Be3Zn4CdSe8 (space group #2) by ML-r2SCAN meta-GGA → bulk modulus 66 GPa
In0.0625Ga0.9375As0.5625Sb0.4375/InAs0.125P0.875 on InP(001) by ML-HSE06 with spin–orbit coupling (remark: this method failed a lab check) → electron barrier from the first layer into the second -0.13 eV
ZrO2 (space group #45), Ni dopant on a Zr site, in the growth that favours it most by ML-r²SCAN with HSE06 band edges (remark: further charges may be stable) → formation energy with Fermi level in mid gap 1.07 eV
Zr7Ni16Ti6 (space group #225) by ML-r2SCAN meta-GGA → shear modulus 72 GPa
Al2Cu2Se3S (space group #5), Mg dopant on an Al site by ML-r²SCAN with HSE06 band edges (remark: further charges may be stable) → transition level above valence band (0/-1) 0.11 eV
amorphous W41Mo39Se20 by ML-r2SCAN meta-GGA (remark: a learned potential made the glass) → formation energy 0.20 eV/atom
MgRuSi2 (space group Cmcm) by ML-r2SCAN meta-GGA → plasma frequency 3.35 eV
melt-quenched amorphous phosphorus tin oxide (Sn/(P+Sn) = 0.33) by ML-r²SCAN with HSE06's shift (remark: a learned potential made the glass; this method failed a lab check) → estimated Tauc gap 4.56 eV
LaNb2Al4 (space group I4/mmm), (100) surface by ML-r2SCAN meta-GGA → work function 3.89 eV
Y3Sb3As4Rh (space group #139) by ML-r2SCAN meta-GGA → bulk modulus 81 GPa
TaF5 (space group #12) by ML-G0W0 with spin-orbit coupling → estimated band gap 10.32 eV
Cmc21 BaZnF4(110) on Fd-3m MgAl2O4(111) by ML-r²SCAN+rVV10 with HSE06 band edges → valence offset (film less substrate) -1.67 eV